compound; symmetry; theory; r2SCAN gap with the coupling [eV]
PbZn(BO3)2; R-3; ML-r2SCAN+SOC; 1.88